{"formula": "cubic ZnS(110) on top of OsSb2(010)", "xc": "ML-r2SCAN+rVV10", "remark": "this method failed a lab check", "work per unit area to separate the interface into two free surfaces [J/m^2]": 0.49}
{"formula": "hexagonal CdSe(0001)A on top of BaZrO3(110)", "xc": "ML-r2SCAN+rVV10", "remark": "this method failed a lab check", "work per unit area to separate the interface into two free surfaces [J/m^2]": 0.87}
{"formula": "YF3(010) on top of YSi(111)", "xc": "ML-r2SCAN+rVV10", "remark": "this method failed a lab check", "work per unit area to separate the interface into two free surfaces [J/m^2]": 0.83}
{"formula": "I4/m Nb4N5(100) on I41/amd Mo2N(001)", "xc": "ML-r2SCAN+rVV10", "remark": "this method failed a lab check", "work per unit area to separate the interface into two free surfaces [J/m^2]": 3.23}
{"formula": "ZnO(11-20) on top of rhombohedral BaTiO3(11-20)", "xc": "ML-r2SCAN+rVV10", "remark": "this method failed a lab check", "work per unit area to separate the interface into two free surfaces [J/m^2]": 1.26}
{"formula": "Li(100) on top of PtCoO2(01-12), lattice match 4", "xc": "ML-r2SCAN+rVV10", "remark": "this method failed a lab check", "work per unit area to separate the interface into two free surfaces [J/m^2]": 2.56}
{"formula": "Pnma Nd2S3(101) on P42/mnm TiO2(101)", "xc": "ML-r2SCAN+rVV10", "remark": "this method failed a lab check", "work per unit area to separate the interface into two free surfaces [J/m^2]": 0.94}
{"formula": "Fd-3m Pd13Te3(110) on Pm-3m KZnF3(110)", "xc": "ML-r2SCAN+rVV10", "remark": "this method failed a lab check", "work per unit area to separate the interface into two free surfaces [J/m^2]": 0.63}